Estimates for ideal, clean interfaces

{"compound": "PdTe (0001)/TlAgTe (001) stack", "method": "ML-estimated r²SCAN+rVV10", "remark": "this method failed a lab check: work of separation", "work of separation [J/m²]": 1.07}
{"compound": "P21/m MoTe2(001) on C2/m HgCdO2(100)", "method": "ML-estimated r²SCAN+rVV10", "remark": "this method failed a lab check: work of separation", "work of separation [J/m²]": 0.46}
{"compound": "β-MoTe2 (001)/Cu2GeTe3 (101) stack", "method": "ML-estimated r²SCAN+rVV10", "work of separation [J/m²]": 0.47}
{"compound": "LaCd (110)/TaN (10-10) [P-6m2] stack", "method": "ML-estimated r²SCAN+rVV10", "work of separation [J/m²]": 2.26}
{"compound": "TiSi2 (010) [Fddd]/SrSn2As2 (0001) stack", "method": "ML-estimated r²SCAN+rVV10", "work of separation [J/m²]": 1.02}
{"compound": "AuSn (0001)/Ti4O5 (101) stack", "method": "ML-estimated r²SCAN+rVV10", "work of separation [J/m²]": 2.83}
{"compound": "Cu2SiSe3 (010)/NaYS2 (10-14) stack", "method": "ML-estimated r²SCAN+rVV10", "work of separation [J/m²]": 0.64}
{"compound": "TiIr3 (100)/LuIr2 (100) stack", "method": "ML-estimated r²SCAN+rVV10", "work of separation [J/m²]": 5.19}